{"formula": "ZnS0.6875Te0.3125/Hg0.125Zn0.875Se on InP(110)", "xc": "ML-HSE06 + spin-orbit coupling", "remark": "this method failed a lab check", "valence band offset E_v(ZnS0.6875Te0.3125) − E_v(Hg0.125Zn0.875Se) [eV]": 0.3}
{"formula": "hexagonal MnTe(10-10)/tetragonal TaO2(110)", "xc": "ML-r2SCAN+rVV10", "remark": "this method failed a lab check", "ideal work of separation [J/m²]": 0.7}